Approximate values from a learned model (not simulated directly)

Calculations on fluorine on the sulfur site in Sb4Se3S3 (space group Pmc2_1) (growth conditions most conducive to defect formation) with ML-r2SCAN+rVV10 with HSE06 band edges (remark: further charges may be stable) yield an E_f(q = +1, EF = E_VBM) of -0.5 eV.